Machine-learning estimates, not calculations

* polar orthorhombic HfO2, nearest-neighbour configuration of C on the Hf sublattice and a single Sn atom replacing Hf: surrogate HSE06 energy lowering upon pairing, C_Hf(-2) + Sn_Hf(0) → C_Hf–Sn_Hf(-2) 0.76 eV
* zinc-blende GaP, Be on the Ga site paired with substitutional Si on the Ga sublattice: surrogate HSE06 binding energy when E_F lies at the conduction band's bottom 0.34 eV
* 4H-SiC [P63mc], Te atom occupying a Si site paired with a Cl atom at an interstitial site: surrogate HSE06 binding energy associated with Te_Si(0) + Cl_i(+1) → Te_Si–Cl_i(+1) 1.16 eV
* wurtzite zinc oxide, defect pair of interstitial vanadium and a substitutional indium impurity at the zinc site: ML-estimated HSE06 binding energy (positive if they attract) (Fermi level at mid-gap) -1.04 eV
* α-quartz SiO2, complex of As at a site normally held by Si and a single Hf atom replacing Si at nearest-neighbour separation: ML-estimated HSE06 binding energy (positive if they attract) (As_Si(+1) + Hf_Si(0) → As_Si–Hf_Si(+1)) 0.26 eV
* wurtzite GaN [P63mc], Cu at a site normally held by Ga and Y occupying one Ga site on neighbouring sites: estimated HSE06 binding energy for Cu_Ga(-2) + Y_Ga(0) → Cu_Ga–Y_Ga(-2) 0.13 eV